Ga$_2$InN$_5$Ru$_{10}$Ta$_{12}$ (space group P4/mmm, No. 123)
functional: ML-r²SCAN
lowest-energy plasmon: 18 eV

Au$_{11}$BaNi (space group C2/m, No. 12)
functional: ML-r²SCAN
root-mean-square Fermi velocity: 6.2 ×10⁵ m/s